The numbers that follow are not calculations or measurements: all are machine-learned estimates of what the specified method would give. Some random noise has been added.

Applied to the Bi(0001)/VC(001) boundary decorated with C at a coverage of 2/3 ML (remark: not checked against measurements), surrogate r²SCAN gives the work of separation (relaxed, with the impurity staying on whichever surface gives the lower energy) as about 0.34 J m⁻².
The surrogate r²SCAN prediction for the interfacial work of separation (both surfaces relaxed, impurity retained by the one that binds it more strongly) of the Ir(111)/RuO2(101) junction incorporating Al at 2/3 monolayer coverage (remark: not checked against measurements) is about 3.63 J m⁻².
For the impurity-modified work of separation for the Ir(111)/quartz-structured GeO2(0001) stack with O impurities at 1.2e15 cm⁻² between the layers (remark: not checked against measurements), the surrogate r²SCAN value is 0.1 J m⁻².
[surrogate r²SCAN] The relaxed interfacial work of separation for the K(110)/N-terminated Ta2N(0001) junction incorporating Mg at a coverage of 1/3 ML (remark: not checked against measurements) is 1.1 J m⁻².
For Re(0001) in contact with β-silicon nitride-structured Si3N4(0001) across an interface containing B at 3/4 monolayer coverage (remark: this method failed its lab check), surrogate r²SCAN+rVV10 gives the work of separation after relaxation as about 3.2 J m⁻².
In this work, the work of separation (relaxed separated slabs minus the joined interface, per unit area, with the impurity on its preferred side) for a film of Sn(100) on Mo-terminated Mo2B(001) with H at 13.1 atoms per nm² at the interface (remark: not checked against measurements) at the surrogate r²SCAN level is 0.5 J m⁻².
Entry for MoO2(-101) covered first with 4.9e14 atoms/cm² of Zr and then with Cu(111) (remark: this method has passed no lab check, and failed one on pairs that react): surrogate r²SCAN+rVV10 interfacial work of separation (both surfaces relaxed, impurity retained by the one that binds it more strongly) = 1.9 J m⁻².
In the case of the Cd(0001)/V-terminated SrVO3(001) interface with Cl at a coverage of 1.06 ML (remark: this method has passed no lab check, and failed one on pairs that react), the relaxed adhesion energy (work per area to split the interface, minimized over which surface keeps the impurity) from surrogate r²SCAN+rVV10 is about 1.08 J m⁻².
Turning to CoSi2(110) coated with Bi(0001), with 1.57 ML of Mn at the boundary (remark: this method has passed no lab check, and failed one on pairs that react), the surrogate r²SCAN+rVV10 relaxed separation work amounts to 1.4 J m⁻².
Surrogate r²SCAN+rVV10 | Rh(001) on tetragonal zirconia-structured HfO2(001) with an amount of Mg equivalent to 0.56 ML where the two meet (remark: this method failed a lab check: a work of adhesion's change between two substrates) | work of separation (relaxed separated slabs minus the joined interface, per unit area, with the impurity on its preferred side) | about 1.84 J m⁻²
System: MgAl2O4(001) covered first with Cl at a coverage of 0.82 ML and then with Ag(111) (remark: this method failed a lab check: a work of adhesion's change between two substrates); functional: surrogate r²SCAN+rVV10; relaxed work of adhesion: about 0.3 J m⁻².
The value we adopt for the surrogate r²SCAN relaxed work of separation (impurity left on the energetically preferred surface) of MgO(001) covered first with an amount of F equivalent to 0.22 ML and then with Nb(110) (remark: not checked against measurements) is 0.39 J m⁻².
In surrogate r²SCAN, the film-substrate work of separation (including relaxation, with the impurity remaining on the surface where it is more stable) associated with the Ti(0001)-on-Sr-terminated SrHfO3(010) interface carrying S at a coverage of 3/4 ML (remark: not checked against measurements) is about 0.91 J m⁻².
